Estimates for ideal, clean interfaces

β-DyH2(111) with a cubic LaSe(100) overlayer; ML-estimated r2SCAN+rVV10; W_sep 1.01 J m-2
Pm-3m ZrRu(100) on R-3 ScCl3(0001); ML-estimated r2SCAN+rVV10 (remark: this method failed a lab check: work of separation); W_sep 0.85 J m-2
rhombohedral NaNO3(11-20) with a cubic ScSe(100) overlayer; ML-estimated r2SCAN+rVV10 (remark: this method failed a lab check: work of separation); W_sep 1 J m-2
tetragonal Ca4As2O(001) with a cubic BaSnO3(100) overlayer; ML-estimated r2SCAN+rVV10; W_sep 1.71 J m-2
Fm-3m TiN(100) on Pm-3m TbMg(100); ML-estimated r2SCAN+rVV10; W_sep 2.05 J m-2
rock-salt NbN(100) with a cubic PdCu3(110) overlayer; ML-estimated r2SCAN+rVV10; W_sep 2.16 J m-2
cubic V3Ge(110) with an orthorhombic Ru5Si3(010) overlayer; ML-estimated r2SCAN+rVV10; W_sep 6.23 J m-2
Re(0001)/LiF(001) stack; ML-estimated r2SCAN+rVV10 (remark: this method failed a lab check: a work of adhesion's change between two substrates); W_sep 0.37 J m-2
cubic Rb2Se(110) with a rhombohedral KErS2(10-14) overlayer; ML-estimated r2SCAN+rVV10; W_sep 0.39 J m-2
cubic CdF2(111) with a hexagonal MoSe2(0001) overlayer; ML-estimated r2SCAN+rVV10; W_sep 0.33 J m-2
orthorhombic Sr2Sn(100) with a hexagonal SrAg5(11-21) overlayer; ML-estimated r2SCAN+rVV10 (remark: this method failed a lab check: work of separation); W_sep 1.22 J m-2
cubic Ir(100) with a face-centered cubic Al(100) overlayer; ML-estimated r2SCAN+rVV10; W_sep 6.5 J m-2